Surrogate-model predictions

crystal & theory & remark & ideal work of separation [J/m^2] \\
\hline
LiPd (0001) (P$\bar{6}$m2) grown on ZnTe (111)A (F$\bar{4}$3m) & ML-r2SCAN+rVV10 & this method failed a lab check: work of separation & 1.1 \\
TbZn (100) (Pm$\bar{3}$m) grown on SiO$_2$ (110) (I$\bar{4}$2d) & ML-r2SCAN+rVV10 & this method failed a lab check: work of separation & 3.3 \\